Q: What does ML-r2SCAN+rVV10 with HSE06 band edges give for CoS₂(100) (Pa-3) on Ga₂O₃(100) (C2/m) (remark: this method failed a lab check)?
A: The Ec − EF at the interface is 1.20 eV.

Task: estimate the ML-r2SCAN+rVV10 with HSE06 band edges result for WC(10-10) (P-6m2) on RuSi(100) (P2₁3) (remark: this method failed a lab check).
Answer: Ec − EF at the interface 0.42 eV

Q: What does ML-r2SCAN+rVV10 with HSE06 band edges give for Al(111) (Fm-3m) on TeO₂(100) (P4₁2₁2) (remark: this method failed a lab check)?
A: The Ec − EF at the interface is 1.54 eV.

Task: estimate the ML-r2SCAN+rVV10 with HSE06 band edges result for Pd(111) (Fm-3m) on La₃TaO₇(100) (Cmcm) (remark: this method failed a lab check).
Answer: Ec − EF at the interface 3.39 eV

Task: estimate the ML-r2SCAN+rVV10 with HSE06 band edges result for VB₂(10-11) (P6/mmm) on Ba₂In₂O₅(100) (Ima2) (remark: this method failed a lab check).
Answer: Ec − EF at the interface 0.61 eV

Task: estimate the ML-r2SCAN+rVV10 with HSE06 band edges result for Ti₂AlC(0001) (P6₃/mmc) on MgMoO₄(110) (C2/m) (remark: this method failed a lab check).
Answer: Ec − EF at the interface 0.80 eV

Q: What does ML-r2SCAN+rVV10 with HSE06 band edges give for Ca(100) (Fm-3m) on AlAs(100) (F-43m) (remark: this method failed a lab check)?
A: The Ec − EF at the interface is 0.55 eV.

Task: estimate the ML-r2SCAN+rVV10 with HSE06 band edges result for WB₂(0001) (P6₃/mmc) on Ag₂SeO₄(001) (Fddd) (remark: this method failed a lab check).
Answer: Ec − EF at the interface 0.29 eV

Task: estimate the ML-r2SCAN+rVV10 with HSE06 band edges result for Na(110) (Im-3m) on CaIn₂P₂(10-10) (P6₃/mmc), lattice match 2 (remark: this method failed a lab check).
Answer: Ec − EF at the interface 1.20 eV

Q: What does ML-r2SCAN+rVV10 with HSE06 band edges give for TiC(100) (Fm-3m) on SiO₂(101) (I-42d) (remark: this method failed a lab check)?
A: The Ec − EF at the interface is 3.72 eV.

Task: estimate the ML-r2SCAN+rVV10 with HSE06 band edges result for Pd₂Si(11-21) (P-62m) on CaO(100) (Fm-3m) (remark: this method failed a lab check).
Answer: Ec − EF at the interface 2.59 eV

Task: estimate the ML-r2SCAN+rVV10 with HSE06 band edges result for HgIn(01-12) (R-3m) on LiF(100) (Fm-3m) (remark: this method failed a lab check).
Answer: Ec − EF at the interface 5.44 eV

Task: estimate the ML-r2SCAN+rVV10 with HSE06 band edges result for Mo₃Ge(110) (Pm-3n) on AlAs(100) (F-43m) (remark: this method failed a lab check).
Answer: Ec − EF at the interface 1.06 eV

Task: estimate the ML-r2SCAN+rVV10 with HSE06 band edges result for YZn(110) (Pm-3m) on Mg₂PN₃(100) (Cmc2₁) (remark: this method failed a lab check).
Answer: Ec − EF at the interface 2.71 eV

Q: What does ML-r2SCAN+rVV10 with HSE06 band edges give for Sn(100) (I4₁/amd) on CsF(100) (Fm-3m) (remark: this method failed a lab check)?
A: The Ec − EF at the interface is 3.27 eV.

Q: What does ML-r2SCAN+rVV10 with HSE06 band edges give for Pm-3m NdZn(100) on R-3m B6As(01-12) (remark: this method failed a lab check; 4f levels left out)?
A: The Ec − EF at the interface is 1.18 eV.

Q: What does ML-r2SCAN+rVV10 with HSE06 band edges give for LaNi₂(111) (Fd-3m) on Mg₃Nb₆O₁₁(01-12) (P-3m1) (remark: this method failed a lab check)?
A: The Ec − EF at the interface is 0.48 eV.

Q: What does ML-r2SCAN+rVV10 with HSE06 band edges give for Cu(111) (Fm-3m) on KAuS₂(10-14) (R-3m), lattice match 3 (remark: this method failed a lab check)?
A: The Ec − EF at the interface is 0.55 eV.

Q: What does ML-r2SCAN+rVV10 with HSE06 band edges give for Fm-3m Co2MnSi(111) on P-43m Cu3VS4(110) (remark: this method failed a lab check)?
A: The Ec − EF at the interface is 0.69 eV.

Q: What does ML-r2SCAN+rVV10 with HSE06 band edges give for Ni₃B(011) (Pnma) on Ta₂O₅(110) (C2/c), lattice match 3 (remark: this method failed a lab check)?
A: The Ec − EF at the interface is 1.49 eV.

Task: estimate the ML-r2SCAN+rVV10 with HSE06 band edges result for LaCu₂(0001) (P6/mmm) on SrSnO₃(001) (Pnma) (remark: this method failed a lab check).
Answer: Ec − EF at the interface -0.26 eV

Q: What does ML-r2SCAN+rVV10 with HSE06 band edges give for R-3m Bi(0001) on P42/mnm SnO2(100) (remark: this method failed a lab check)?
A: The Ec − EF at the interface is -0.42 eV.

Q: What does ML-r2SCAN+rVV10 with HSE06 band edges give for TaN(10-10) (P-62m) on Ge(110) (Fd-3m) (remark: this method failed a lab check)?
A: The Ec − EF at the interface is 0.64 eV.

Task: estimate the ML-r2SCAN+rVV10 with HSE06 band edges result for W(100) (Pm-3n) on CaO(100) (Fm-3m), lattice match 2 (remark: this method failed a lab check).
Answer: Ec − EF at the interface 1.47 eV